Machine-learning estimates, not calculations

[ML-estimated HSE06] tetragonal SrTiO3, C at a site normally held by Sr immediately neighbouring Zn substituting for Sr (remark: shallow levels aren't counted): ε(0/-2) above the valence band maximum = 3.19 eV
[estimated HSE06] cubic BAs [F-43m], F atom occupying an As site paired with Si substituting for B: reaction energy gain for F_As(-2) + Si_B(+1) → F_As–Si_B(-1) = 2.44 eV